Calculated results with some random noise added

Formula, Space group, Case, Functional, Result
polar orthorhombic HfO2, -, substitutional nitrogen on the oxygen sublattice next to tantalum on the hafnium site, approximate HSE06, ε(+3/+2) − E_V 1.61 eV
β-Si3N4, P63/m, single Mg atom replacing Si adjacent to one H atom in an interstitial position, approximate HSE06, binding energy (positive if they attract) (Fermi level at the conduction band's bottom) -0.7 eV
beta-Ga2O3, -, Ca on the Ga site next to a Zn atom occupying a Ga site, approximate HSE06, thermodynamic 0/-1 level above the valence band 1.1 eV
"crystalline InGaZnO4, with Ga and Zn ordered in rows", -, extra O atom between lattice sites immediately neighbouring interstitial O, approximate HSE06, ε(0/-2) referenced to the valence band edge 1.74 eV